Learned estimates of DFT results for materials that may not exist (not first-principles results).

ML-DFT (r2SCAN) run on Ho3ScAl16Ni3Rh (space group P-1) finished: formation energy = -0.59 eV/atom